Surrogate-model predictions for known or invented materials (not simulated directly).

ML-HSE06 with spin–orbit coupling run on Cd0.8125Zn0.1875Se/Al0.5Ga0.5As0.6875P0.3125 interface on InP(001) (remark: this method failed a lab check) finished: ΔE_c (Al0.5Ga0.5As0.6875P0.3125 relative to Zn0.1875Cd0.8125Se) = 0.66 eV
ML-HSE06 with spin–orbit coupling run on GaAs0.3125Sb0.6875/Al0.9375Ga0.0625As0.5625Sb0.4375 on GaAs(001) (remark: this method failed a lab check) finished: ΔE_c (Al0.9375Ga0.0625As0.5625Sb0.4375 relative to GaAs0.3125Sb0.6875) = -0.16 eV
an ML model of a dielectric-dependent hybrid with spin–orbit coupling run on Ca0.5Pb0.5Zr0.75Sn0.25O3/Sr0.5Pb0.5HfO3 on KTaO3(001) (remark: this method failed a lab check) finished: ΔE_c (Sr0.5Pb0.5HfO3 relative to Ca0.5Pb0.5Zr0.75Sn0.25O3) = -0.78 eV
ML-r²SCAN run on Sr2Al5Ga3 (No. 8) finished: B_0 = 57 GPa
ML-r²SCAN+D3 run on a-Ga77Ge16Sb7 (remark: a learned potential made the glass) finished: formation energy per atom = -0.39 eV atom⁻¹
ML-r²SCAN+rVV10 with HSE06 band edges run on SrTiO3(110) (Pm-3m)/PdS(100) (P4_2/m) heterostructure finished: ΔE_v (SrTiO3 relative to PdS) = -1.75 eV
ML-r²SCAN+rVV10 run on NiAl(111) (Pm-3m)/AlN(11-20) (P6_3mc) (remark: this method failed a lab check) finished: separation work = 2.29 J m-2
ML-r²SCAN with HSE06 band edges run on SrSiN2 (No. 64), C_N center, in the growth that favours it most (remark: further charges may be stable) finished: formation energy (E_F = E_g/2) = 1.05 eV